Machine-learning estimates, not calculations

We ran ML-r2SCAN+rVV10 on Pnnm CuSe2(010) on P-3m1 PtS2(0001) (remark: this method failed a lab check: work of separation) and found that its interfacial work of separation is 0.27 J/m2.